Machine-learning estimates, not calculations

At the ML-predicted HSE06 level, a pair made of iodine on the nitrogen site and a silicon vacancy (IN–VSi) in β-Si3N4 (remark: shallow levels aren't counted) shows a transition level ε(0/2-) measured from the VBM of 3.17 eV.

According to ML-HSE06, P on In's site next to Sc on In's site in bixbyite In2O3 (space group Ia-3) has a complex binding energy (n-type limit, EF = Ec, isolated defects minus complex) of 0.25 eV.

At the ML-HSE06 level, a pair made of calcium on the tin site and niobium on the tin site (CaSn–NbSn) in rutile SnO2 (remark: shallow levels aren't counted) shows an acceptor ionization energy (0/1-) of 0.85 eV.

At the surrogate HSE06 level, a pair made of lanthanum on the hafnium site and phosphorus on the hafnium site (LaHf–PHf) in baddeleyite-type HfO2 shows a complex binding energy (neutral pair from neutral constituents, isolated defects minus complex) of 4.4 eV.

According to estimated HSE06, a pair made of iron on the aluminum site and nitrogen at an interstitial site (Fe(Al)–N(i)) in zinc-blende AlAs (space group F-43m) (remark: shallow levels aren't counted) has a transition level ε(0/1-) measured down from the CBM of 0.98 eV.

At the ML-HSE06 level, Ba on In's site next to Se on P's site in zinc-blende InP (space group F-43m) shows a complex binding energy (p-type limit, EF = Ev, isolated defects minus complex) of 0.08 eV.

At the ML-HSE06 level, a pair made of aluminum on the germanium site and tin on the germanium site (AlGe–SnGe) in alpha-quartz GeO2 shows a complex binding energy (neutral pair from neutral constituents, isolated defects minus complex) of 0.12 eV.

At the ML-estimated HSE06 level, a pair made of manganese on the aluminum site and an aluminum vacancy (MnAl–VAl) in wurtzite AlN (remark: shallow levels aren't counted) shows an acceptor ionization energy (0/1-) of 1.92 eV.

At the ML-predicted r2SCAN level, vacancy-assisted diffusion of substitutional tungsten on zinc sites in zinc-blende ZnS (doubly positive) shows a migration barrier of 2.06 eV.

At the ML-HSE06 level, a pair made of chlorine on the oxygen site and indium on the aluminum site (ClO–InAl) in alpha-Al2O3 shows a complex binding energy (EF = Ev + Eg/2, isolated defects minus complex) of 0.19 eV.

At the surrogate HSE06 level, a pair made of calcium on the silicon site and chlorine on the carbon site (CaSi–ClC) in 3C-SiC (remark: shallow levels aren't counted) shows a donor ionization energy (1+/0) of 0.15 eV.

According to ML-HSE06, a pair made of a gallium antisite on the arsenic site and molybdenum on the gallium site (GaAs–MoGa) in cubic GaAs has a complex binding energy ((Ga(As)-Mo(Ga))^{0} from Ga(As)^{1-} + Mo(Ga)^{1+}, isolated defects minus complex) of 1.55 eV.

At the ML-HSE06 level, a pair made of beryllium on the hafnium site and calcium on the hafnium site (BeHf–CaHf) in HfZrO4 (space group Pc) (long-range-ordered alloy) shows a complex binding energy (Fermi level at the host's own trapped hole's level, isolated defects minus complex) of 1.64 eV.

According to ML-HSE06, Ge on Zn's site next to a vacancy of O in wurtzite ZnO (space group P63mc) has a complex binding energy (p-type limit, EF = Ev, isolated defects minus complex) of -1.93 eV.

According to surrogate HSE06, a pair made of aluminum on the tungsten site and a tungsten interstitial (Al(W)–W(i)) in 2H-WS2 has a complex binding energy ((Al(W)-W(i))^{0} from Al(W)^{2-} + W(i)^{2+}, isolated defects minus complex) of 2.76 eV.

According to surrogate HSE06, a pair made of molybdenum on the gallium site and manganese at an interstitial site (Mo(Ga)–Mn(i)) in beta-Ga2O3 (space group C2/m) has a complex binding energy ((Mo(Ga)-Mn(i))^{2+} from Mo(Ga)^{1+} + Mn(i)^{1+}, isolated defects minus complex) of -0.07 eV.